Estimated by a model fitted to DFT

When Fm3̄m NiSi₂ (111) on a C2/m MnPS₃ (001) substrate is calculated with ML-r²SCAN+rVV10 (remark: this method failed a lab check: work of separation), the work of separation W_sep is 0.35 J m-2.

We ran ML-r²SCAN+rVV10 on I4/mmm HfH₂ (101) on a Pc Ag₂ZnSiO₄ (010) substrate (remark: this method failed a lab check: work of separation) and found that its work of separation W_sep is 2.39 J m-2.

When P63/mmc NiSb(10-10) on Pm-3m PaIr3(111) is calculated with ML-r²SCAN+rVV10, the work of separation W_sep is 2.48 J m-2.

When Fm3̄m Co₂MnAl (111) on a P6₃/mmc Nb₂GaC (0001) substrate is calculated with ML-r²SCAN+rVV10, the work of separation W_sep is 4.89 J m-2.